Task: estimate the ML-r2SCAN result for ScAlGa2 [P3].
Answer: volume-specific absorption cross-section σ_abs/V of a small sphere in H₂O (700–1350 nm) 3.36 μm²/μm³